Neural-network predictions for real and hypothetical materials (not calculations)

a-Te55As16Se16Si13 by ML-r2SCAN+D3 (remark: a learned potential made the glass) => predicted band gap excluding tail states 1.20 eV
a-Si0.43Al0.31La0.26O0.97N0.5 by ML-HSE (remark: a learned potential made the glass) => predicted band gap including tail states 4.16 eV
a-TiO2-Al2O3-La2O3-Ga2O3 (molar ratio 61.1:24.3:9:5.6) by ML-HSE (remark: a learned potential made the glass) => predicted band gap including tail states 4.43 eV
a-SrO-SiO2-TiO2 (molar ratio 55:35:10) by ML-HSE (remark: a learned potential made the glass) => predicted band gap including tail states 4.88 eV
a-SiO2-Sc2O3 (molar ratio 74.2:25.8) by ML-HSE (remark: a learned potential made the glass) => predicted band gap including tail states 5.59 eV
a-Te58Ge18Sb15Se9 by ML-HSE (remark: a learned potential made the glass) => predicted band gap excluding tail states 1.30 eV
a-Si0.74Ti0.14Mg0.12O1.34N0.36 by ML-HSE (remark: a learned potential made the glass) => predicted band gap including tail states 3.35 eV
a-Al0.41Si0.38Sr0.21O1.45N0.09 by ML-HSE (remark: a learned potential made the glass) => predicted band gap including tail states 4.76 eV
amorphous Sb24Si5Te51Se20 by ML-HSE (remark: a learned potential made the glass) => predicted band gap excluding tail states 1.38 eV
amorphous Y45Si34Al21 oxynitride with 37% N by ML-HSE (remark: a learned potential made the glass) => predicted band gap including tail states 4.13 eV
a-Sc0.56Ge0.26Ti0.18O1.25N0.31 by ML-r²SCAN (remark: a learned potential made the glass) => predicted band gap including tail states 2.76 eV
a-Te67Si17Se13Sb3 by ML-r2SCAN+D3 (remark: a learned potential made the glass) => predicted band gap excluding tail states 1.15 eV